Output of a DFT surrogate for known or invented materials (not first-principles results).

Within ML-r2SCAN meta-GGA, Zn$_2$Na$_2$Te$_2$Se$_3$ [C2/c] is found to have an electron Frohlich coupling of 1.35.

Within ML-r2SCAN meta-GGA, Ba7SrMg8C16O48 [P-1] is found to have an electron Frohlich coupling of 7.4.

Fr$_3$K$_3$H$_{16}$Ru$_4$ [P1] was studied in ML-r2SCAN meta-GGA, where its electron Frohlich coupling equals 5.5.

BaGeF$_6$ [R-3] was studied in ML-r2SCAN meta-GGA, where its electron Frohlich coupling equals 4.7.

Tl$_2$Ti$_4$H$_2$O$_8$ [P2$_1$/c] was studied in ML-r²SCAN+rVV10 and r²SCAN, where its electron Frohlich coupling equals 4.4.

MgSe [R3m] was studied in ML-r²SCAN+rVV10 and r²SCAN, where its electron Frohlich coupling equals 0.70.

Within ML-r²SCAN+rVV10 and r²SCAN, AlMgAgTe$_3$ [Cm] is found to have an electron Frohlich coupling of 0.324.

InGaZnTe$_4$ [I-4] was studied in ML-r²SCAN+rVV10 and r²SCAN, where its electron Frohlich coupling equals 0.364.

Ti$_2$AgO$_5$ [Cmcm] was studied in ML-r2SCAN meta-GGA, where its electron Frohlich coupling equals 2.36.

Within ML-r²SCAN+rVV10 and r²SCAN, SiGeSO$_2$ [P2$_1$/c] is found to have an electron Frohlich coupling of 2.17.

Within ML-r²SCAN+rVV10 and r²SCAN, SnAs$_2$O$_3$S$_3$ [R3] is found to have an electron Frohlich coupling of 1.86.

Within ML-r2SCAN meta-GGA, SnBaGe$_2$O$_7$ [C2] is found to have an electron Frohlich coupling of 1.94.